Approximate values: calculated results with some random noise added.

Here the unrelaxed work of separation for largely disordered Sr3Ag on amorphous HfO2 with 4.5 O/nm² between them (remark: a learned potential made the glass) is given by approximate r²SCAN as about 3.3 J m⁻².
In the approximate PBE0 description of Sr on Hf's site next to Zr on Hf's site in HfO2 (Pca21), the binding energy of the complex (positive if bound) for (Sr_Hf-Zr_Hf)^{-2} from Sr_Hf^{-2} + Zr_Hf^{0} is 0.3 eV.
In the case of a vertical SnS/BiClTe heterostructure of monolayers (remark: this method failed a lab check: barrier for holes), the valence band offset ΔEv (positive if lower in SnS) from approximate r2SCAN+rVV10 with HSE06 band edges is about -0.9 eV.
System: the 1L WSSe (Se side down)/Fe (100) interface; functional: approximate r2SCAN+rVV10; unrelaxed work of separation W_sep: about 0.77 J m⁻².
This section concerns a vertical CaI2/PtS2 heterostructure of monolayers (remark: this method failed a lab check: barrier for holes), whose valence band offset ΔEv (positive if lower in CaI2) in approximate r2SCAN+rVV10 with HSE06 band edges is about -0.04 eV.
With the approximate r²SCAN functional, the barrier to long-range migration in three dimensions for Ni migration by the vacancy mechanism in TaC (Fm-3m, rock-salt, on Ta's site, paired with a vacancy of Ta) works out to about 3.95 eV.
For Ga on Sn's site next to K on Sn's site in α-SnO (P4/nmm), the approximate HSE metastable (-1/-2) defect level below the bottom of the conduction band is about 0.43 eV.
For the Σ3(111) GB in Mo with interstitial C at site 3 in a 2× supercell, the approximate r2SCAN (Ansatz, on a learned potential's structure, mesh ang: 32) segregation energy per defect is about -1.2 eV.
In approximate HSE, the binding energy of the complex (positive if bound) for neutral defects associated with tin substituting for gallium complexed with beryllium substituting for gallium in GaN is about 3.05 eV.
Approximate r2SCAN+rVV10 with HSE06 band edges valence band offset ΔEv (positive if lower in Bi2Te2S) for Bi2Te2S on phosphorene (remark: this method failed a lab check: barrier for holes): -0.28 eV.
The approximate r²SCAN functional places the metastable (-7/-8) defect level above the top of the valence band for tantalum substituting for hafnium complexed with aluminum substituting for hafnium in ferroelectric orthorhombic HfO2 (remark: some electrons of Al_Hf–Ta_Hf(-8) may be the host's own; Al_Hf–Ta_Hf(-8) may not be converged) at about 5.16 eV.
The approximate r²SCAN data give the energy barrier for migration within the (0 0 1) plane for titanium interstitial migration in GaN (triply positive, unpaired electrons: 1) as about 1.69 eV.
Our approximate HSE estimate of the metastable (-2/-3) defect level below the bottom of the conduction band for an aluminum vacancy defect complexed with germanium substituting for aluminum in alpha-Al2O3 (R-3c) (remark: Ge_Al–v_Al can rearrange into a lower defect) is about 0.9 eV.
The predicted conduction band offset ΔEc (positive if lower in WS2) for ZrS3 on WS2, using approximate r2SCAN+rVV10 with HSE06 band edges, is about -1.05 eV.
Note on Al for Ge in plane 3 (site 3, with 3 Ge and 1 Si as neighbours) at a contact of amorphous Ti0.33(Si,Ge)0.67 on Si0.5Ge0.5, sample 4: shift in the Schottky barrier for electrons with approximate r2SCAN (VASP, relaxed) is 0.52 eV.
System: a SrSnO3/CaZrO3 heterostructure, strained to PrScO3 (001); functional: approximate dielectric-dependent hybrid+SOC; valence band offset ΔEv (positive if lower in CaZrO3): about 0.15 eV.
